# Properties predicted by machine learning for possibly hypothetical materials

ML-r2SCAN meta-GGA gives the PdCu3/SiGe (110) interface an interfacial energy per unit area (γ_int) of 0.25 J/m^2.
ML-r2SCAN meta-GGA predicts that the Cr3Ge/4H-SiC (000-1) interface has an interfacial energy per unit area (γ_int) of 2.48 J/m^2.
ML-r2SCAN meta-GGA gives Sc3CoC4 on c-BN(001) an interfacial energy per unit area (γ_int) of 2.41 J/m^2.
ML-r2SCAN meta-GGA predicts that VPd2 on Ge(111) has an interfacial energy per unit area (γ_int) of -0.16 J/m^2.
ML-r2SCAN meta-GGA gives the YPt2/AlGaN2 (10-10) interface an interfacial energy per unit area (γ_int) of 0.95 J/m^2.
ML-r2SCAN meta-GGA gives Fe3Sn on H-terminated diamond(111) an interfacial energy per unit area (γ_int) of 0.99 J/m^2.
ML-r2SCAN meta-GGA predicts that Nb3Au on GaN(000-1) has an interfacial energy per unit area (γ_int) of 0.76 J/m^2.
ML-r2SCAN meta-GGA predicts that the pentatitanium trisilicide/gallium nitride (000-1) interface has an interfacial energy per unit area (γ_int) of 0.45 J/m^2.